formula & symmetry & system & theory & remark & result \\
\hline
Sc5HfAl4 & P4/mmm & - & ML-r2SCAN meta-GGA & - & ωp 2.93 eV \\
PtSbSe & P213, cubic & - & ML-r2SCAN meta-GGA & - & ρ(300 K) 51 μΩ-cm \\
Pt2TiGe & Pnma, orthorhombic & (114) facet & ML-r2SCAN meta-GGA & - & work function 4.71 eV \\
Ca2PoF2 & I4/mmm, tetragonal & (112) facet & ML-r2SCAN meta-GGA & - & VBM depth below vacuum 3.75 eV \\
Fm-3m Au(111) on P42/mnm MgSb2O6(001) & - & - & ML-r²SCAN+rVV10 with HSE06 band edges & this method failed a lab check & ΦBn 1.24 eV \\
YNiAl & P63/mmc & - & ML-r2SCAN meta-GGA & - & ωp 4.79 eV \\
Al0.875Ga0.125Sb/In0.0625Al0.9375Sb on InP(001) & - & - & ML-HSE06 + spin-orbit coupling & this method failed a lab check & conduction band step from Al0.875Ga0.125Sb to In0.0625Al0.9375Sb -0.04 eV \\
Zr2Fe3Si & P63/mmc, hexagonal & - & ML-r2SCAN meta-GGA & - & ωp 2.70 eV \\
film of cubic ZrMo2(100) on orthorhombic Ag2BaSnS4(010) & - & - & ML-r²SCAN+rVV10 & this method failed a lab check & ideal work of separation (W_sep) 2.90 J/m^2 \\
CuAu7Al2 & I4/mmm, tetragonal & (111) facet & ML-r2SCAN meta-GGA & - & work function 4.75 eV \\
amorphous Hf50Y46P4 oxide & - & - & ML-r²SCAN+rVV10 & a learned potential made the glass & modulus of elasticity in tension 128 GPa \\
ZrOS & P4/nmm, tetragonal & (001) facet, from the bulk band edges & ML-HSE06 hybrid DFT & - & VBM depth below vacuum 7.18 eV \\